Output of a DFT surrogate for real and hypothetical materials

ML-r2SCAN+rVV10 with HSE06 band edges run on La(111) [Fm-3m] on a P2O5(001) [P2_1/m] substrate (remark: this method failed a lab check) finished: n-type Schottky barrier = 2.3 eV
ML-r2SCAN+rVV10 run on a-Se0.72La0.2Al0.08 (remark: a learned potential made the glass) finished: ΔE_f = -1.0 eV/atom
ML-r2SCAN+rVV10 run on Th2InSe4 bilayer (remark: this method failed a lab check) finished: work of separation = 0.29 J/m2
ML-r2SCAN+rVV10 run on Pr3RhTe4 (P32) finished: heat of formation = -1.5 eV/atom
ML-HSE06 run on BPS4 (I222) finished: high-frequency dielectric constant = 4.3
ML-r²SCAN run on Na2Mg3Po2Te2 (R3m), temperature: 300 finished: κ_L (avg., isotopically pure, 300 K, r2SCAN-BTE) = 1.3 W/(m·K)
ML-r2SCAN with HSE06 band edges run on ScAg/4H-SiC(000-1) Schottky contact (remark: this method failed a lab check) finished: n-type Schottky barrier = 1.4 eV
ML-r²SCAN run on C13H18N4S (P-1) finished: high-frequency dielectric constant = 2.9
ML-r2SCAN+rVV10 run on Ca6Rh2PBr3 (C2/m) finished: heat of formation = -1.3 eV/atom
ML-r2SCAN+rVV10 with HSE06 band edges run on I4/mmm OsAl2(001) on P4/nmm BiOBr(001) finished: valence band offset of the film with respect to the substrate = 3.0 eV
ML-r2SCAN+rVV10 run on a-Sb0.49Te0.3As0.21 (remark: a learned potential made the glass) finished: ΔE_f = 0.1 eV/atom
ML-HSE06 run on Li2MnNbS4 (Pmmm) finished: estimated VBM–CBM gap = 0.0 eV
ML-HSE06 run on Sr2In2O5 (Ima2), Co_O (remark: further charges may be stable) finished: trap level E_t − E_v (0/-1) = 2.3 eV
ML-r2SCAN+rVV10 run on a-Si0.6Ca0.21Zr0.12B0.07O1.75 (remark: a learned potential made the glass) finished: mass density ρ_m = 2.8 g/cm3
ML-r2SCAN+rVV10 run on AgGa5 (Cmmm), (100) face finished: work function = 4.3 eV
ML-r2SCAN+rVV10 run on monolayer BiOBr on Tl(10-10) finished: unrelaxed work of separation W_sep = 0.3 J/m2
ML-r2SCAN+rVV10 with HSE06 band edges run on KMgF3(100) [Pm-3m] grown on ZnSiAs2(100) [I-42d] finished: valence band offset of the film with respect to the substrate = -3.7 eV
ML-r2SCAN with HSE06 band edges run on Ga2AsP (P-4m2), O_As, growth conditions most conducive to defect formation (remark: further charges may be stable) finished: defect formation enthalpy with the Fermi energy at midgap = 2.3 eV
ML-r2SCAN+rVV10 run on ZrS2 monolayer supported on Ta2Se finished: unrelaxed work of separation W_sep = 0.4 J/m2
ML-r2SCAN with HSE06's shift run on a-Al0.95Si0.05O1.52 (remark: a learned potential made the glass; this method failed a lab check) finished: estimated Tauc gap = 5.6 eV
ML-r2SCAN+rVV10 run on a-InZnGaOx (In:Zn:Ga = 54:38:8) (remark: a learned potential made the glass) finished: modulus of elasticity = 104 GPa
ML-r²SCAN run on Ba2Sr4Zn11Ga4Fe3Pd8 (P1) finished: heat of formation = -0.4 eV/atom
ML-r2SCAN with HSE06's shift run on a-Si0.51Li0.44B0.05O1.31 (remark: a learned potential made the glass; this method failed a lab check) finished: estimated Tauc gap = 6.7 eV
ML-r2SCAN+rVV10 with HSE06 band edges run on HfSe2 monolayer supported on Ga(010) (remark: this method failed a lab check) finished: n-type Schottky barrier = 0.2 eV